To the reader: each result here is what a machine-learned model estimates the named functional would give, not a calculation or measurement. Some random noise has been added.

System: the Ag(001)/HfO2(210) (polar orthorhombic hafnia structure) boundary decorated with 4.4 S atoms per square nanometre (remark: this method failed a lab check: a work of adhesion's change between two substrates); functional: ML-r2SCAN+rVV10; work of separation (relaxed separated slabs minus the joined interface, per unit area, with the impurity on its preferred side): 0.7 J/m2.
The value we adopt for the ML-r2SCAN best-site segregation energy (interface minus semiconductor interior) of an interface between Zn and Si(111) containing the H_i defect (remark: an idealized interface) is about -0.9 eV.
With exchange and correlation described by ML-HSE06, the pair binding energy (neutral charge states, negative if unbound) for SiGe (F-43m) with the Cu-on-Si substitution sitting right next to interstitial N is 1.03 eV.
What does ML-r2SCAN give for the segregation energy per dopant atom of an interstitial S atom at the plane of contact between HfGe (FeB type) and Ge(110) (remark: an idealized interface)? -1.6 eV.
ML-HSE06 predicts the pair binding energy for Ba on the Si sublattice paired with an extra N atom between lattice sites at nearest-neighbour distance in 3C-SiC (remark: all defects neutral) to be 2.2 eV.
For a system consisting of In(101) on Hf-ended HfB2(0001) (aluminium diboride structure) with 3.9 atoms/nm² of C trapped beneath the film (remark: not checked against measurements), the ML-r2SCAN relaxed film-substrate work of separation is about 2.3 J/m2.
Within ML-HSE06, the binding energy (drop in energy from two distant neutral defects to one neutral pair) for the nearest-neighbour configuration of the Ag_i defect and an interstitial Fe atom in SnO (P4/nmm) comes to 0.3 eV.
We report the ML-HSE06 binding energy (cost of moving the two defects far apart, all species neutral) for the Li-on-Ge substitution paired with Zn at a site normally held by Ge at nearest-neighbour distance in SiGe, ordered as zinc blende (the real alloy is random) as 0.8 eV.
Estimated pair binding strength (energy by which the neutral pair lies below its separate neutral constituents) for a defect pair in monolayer WSe2 with Bi on the Se sublattice next to a single Cl adatom (ML-HSE06): 1.1 eV.
Note that the ML-r2SCAN+rVV10 relaxed separation energy per unit area for K(110) deposited over 2.57 ML of S on TiSi(001) (FeB structure) (remark: this method has passed no lab check, and failed one on pairs that react) is about 1.8 J/m2.
